# ML estimates for materials that may not exist (not calculations)

| formula | space group | functional | remark | result |
|---|---|---|---|---|
| InAlP (In fraction 0.6875)/InGaAs (In fraction 0.1875) interface on a (110) Ge substrate | - | ML-HSE06 + spin-orbit coupling | this method failed a lab check | hole barrier from the first layer into the second -0.62 eV |
| ZrRh3–AlGaN2 (10-10) interface | - | ML-r2SCAN meta-GGA | - | interface energy 1.43 J/m² |
| film of Cd (0001) on cubic perovskite-structured KMgF3 (110) | - | ML-r²SCAN+rVV10 with HSE06 band edges | - | electron barrier 3.06 eV |
| (0001) La2Te3O12 surface | P-3m1 | ML-r²SCAN+U | - | ionization potential 5.92 eV |